Predictions of a model fitted to DFT for known or invented materials (not simulated directly)

ML-r2SCAN+rVV10 predicts that Rb2 S2 (#71) has a hole mass of 2.21 m₀. ML-r2SCAN predicts that Gd4 Hf3 O12 (#2) has a hole mass of 8.4 m₀. ML-r2SCAN+U predicts that Ca3 Co1 H6 Ni1 O9 (#60) has a hole mass of 12.0 m₀. ML-r2SCAN predicts that Cd1 La3 Nb1 O8 (#63) has a hole mass of 2.42 m₀. ML-r2SCAN predicts that Ba2SrTi2ZnO8 (I-42d) has a hole mass of 2.54 m₀. ML-r2SCAN+rVV10 predicts that Br12 La7 Ru1 (#28) has a hole mass of 2.99 m₀. ML-HSE06 with spin-orbit coupling where it matters, averaged at 300 K predicts that Ag1 Al28 K1 Rb1 Sb35 (#148) (carriers: holes) has an avg. m$_h$* at the HSE06 level of 0.68 m₀. ML-r2SCAN+U predicts that Ba6 Co4 O15 Y2 (#13) has a hole mass of 16.2 m₀.